At the ML-RPBE level, the (12-1) surface plane of ordered GeSe₀.₂S₀.₈ (Cm) shows a RPBE adsorption energy of Cl of -0.10 eV.

According to ML-r²SCAN, the (001) surface plane of CuCo₄₀RhTe₃₂ (copper cobalt rhodium telluride) (Pm) has a H adsorption energy (r2SCAN) of -0.25 eV.

According to ML-r²SCAN, the (102) surface plane of Li₉Ag₃As₄ (lithium silver arsenide) (I-42m) has a Cl adsorption energy (r2SCAN) of -1.87 eV.

At the ML model of the study of adsorption in HSE06+D4 (starting from r2SCAN's structures) level, the (001) surface plane of Nb₃CAs (Cmcm) shows a HSE06-D4 Ead of H of -1.24 eV.

At the ML-BEEF-vdW, on RPBE's structures level, the (110) surface of La2NiAl7Ge4 (P-421m) shows an O adsorption energy (BEEF-vdW) of -1.93 eV.

At the ML model of the study of adsorption in HSE06+D4 (starting from r2SCAN's structures) level, the (100) surface plane of CaYAlO₄ (calcium yttrium aluminum oxide) (I4mm) shows a HSE06-D4 Ead of F of 0.17 eV.

At the ML-RPBE level, the (116) surface plane of Ca₂MnPd₇P₃ (calcium manganese palladium phosphide) (I-4m2) shows a RPBE adsorption energy of H of -0.39 eV.

According to an ML model of the study of adsorption in HSE06 (starting from r2SCAN+rVV10's structures), the (10-10) surface plane of Sc₃AlC₂ (scandium aluminum carbide) (P6₃/mmc) has a ΔE_ads(COOH) at the HSE06 level of -2.38 eV.